Surrogate-model predictions for materials that may not exist (not first-principles results):

[ML-r²SCAN+rVV10] KTl2OsBr8 in Cm: shear modulus = 5.7 GPa
[ML-DFT (r2SCAN)] alpha-Cr, single tellurium impurity atom: heat of solution from its element = 2.24 eV
[ML-DFT (r2SCAN)] intermetallic Ca2Cu3Zn8Sn6(110) slab in P-1: surface energy = 0.68 J/m²
[ML-r²SCAN+U] PbV4O8 (lead vanadium oxide) in Cm (remark: without LO-TO splitting): top optical phonon = 733 cm⁻¹
[ML-r²SCAN+rVV10] a-Zn–In–Ge–Se (31 at.% Zn, 10 at.% In, 12 at.% Ge and 47 at.% Se) (remark: a learned potential made the glass): density = 5.15 g/cm³
[ML-r²SCAN+U] TiV2O4 (titanium vanadium oxide) in Fd-3m, Ti/V site exchange, charge: 0: energy to exchange two nearby atoms = 0.89 eV
[ML-r²SCAN+D4] GeH2TeO6 in P1: estimated band gap = 3.02 eV
[ML-r²SCAN+rVV10] La4Si3 (lanthanum silicide) in I-43d, (321) surface: work function = 2.76 eV
[ML-DFT (r2SCAN)] SrLa2BiTePd3Rh in R3m: plasma frequency = 1.84 eV
[ML-r²SCAN+rVV10 with HSE06 band edges] film of cubic K2Se (111) on fluorite CaF2 (111): valence offset (film less substrate) = 5.41 eV
[ML-HSE06+D3] CaHg2Cd2O4(OK)Cl in P6_3mc: estimated band gap = 2.56 eV
[ML-r²SCANh] Rb2CuCl4·2H2O in P4_2/mnm (remark: without LO-TO splitting): top optical phonon = 3459 cm⁻¹
[ML-DFT (r2SCAN)] amorphous Nb–Ta–Si alloy (62 at.% Nb, 23 at.% Ta and 15 at.% Si) (remark: a learned potential made the glass): formation energy = -0.07 eV/atom
[ML-r²SCAN+rVV10] a-Mg–Te–Se–S (17 at.% Mg, 12 at.% Te, 29 at.% Se and 42 at.% S) (remark: a learned potential made the glass): Young's modulus = 21.5 GPa
[ML-r²SCAN+rVV10] P-6m2 NbN(10-10) on C2/c Nb2O5(100) (remark: this method failed a lab check): work of separation = 1.59 J/m²
[ML-hybrid DFT (HSE06)] KInH4 in P42/nmc, interstitial H (remark: further charges may be stable): transition level above valence band (0/-1) = 3.28 eV